Estimates, from a fitted model

Columns: ML-estimated band gap E_g [eV]; ML-estimated bulk modulus [GPa]; ML-estimated heat conductivity [W m⁻¹ K⁻¹]; ML-estimated shear modulus [GPa]; ML-estimated low-frequency dielectric constant
Te(SnO2)2: 2.77, 60, 3.1, 32.2, 13.8
Cs2ZnSn3Te8: 1.16, 15.4, 0.48, 9.0, 10.9
CsKP2Se8: 2.29, 13.4, 0.67, 7.1, 8.8
SnGa3Li3S8: 3.15, 36.4, 2.3, 20.5, 8.5
Ba2Mn0.75Mg0.25Ag1.86Se2O2: 1.34, 61, 1.1, 31.7, 18.6
Ag2GePbSe4: 1.15, 37.9, 0.32, 12.6, 23.5
Zn0.99Mn0.01O: 3.31, 143, 30, 44.3, 8.3
Na0.9Ag0.1Br: 5.16, 20.3, 0.9, 10.1, 6.3
Ag2Ba0.05Sr0.95SiSe4: 1.62, 44.3, 0.48, 16.1, 12.4
Ho2FeWO6: 0.94, 165, 2.7, 65, 18.0
Ba2.9Sr0.1HoLa3O9: 4.90, 99, 1.1, 48.5, 30.5
Pb2CdCrRbF10: 3.77, 45.9, 0.67, 20.9, 12.8
BaLi2SnTe0.5S3.5: 2.52, 35.6, 1.2, 18.9, 10.5
Ba3Sn0.4Bi2.6Se8 (Pnma): 0.82, 37.8, 0.44, 19.7, 48.0
GaTb4AsS9: 2.29, 68, 0.9, 32.4, 15.6
CaY2BaO5: 5.08, 113, 1.8, 63, 19.1
Ca2ZnN1.88P0.12: 1.63, 84, 4.4, 47.4, 13.8
CoK2Se2: 2.01, 22.8, 1.5, 9.9, 7.7
Rb0.025Cu0.475GePb1.75S4: 1.58, 37.7, 0.60, 18.5, 32.4
PbTe3P: 0.79, 28.2, 0.78, 12.0, 34.7
SnAg3Er2PrS8: 1.85, 65, 0.56, 26.7, 16.6
EuCd2Sb1.42As0.58 (P-3m1): 0.55, 43.8, 1.8, 23.3, 21.5
V0.15Ti0.85O7I2: 2.91, 36.7, 1.4, 25.3, 22.8
P7F3 (Pbca): 1.99, 14.9, 7.4, 11.7, 8.9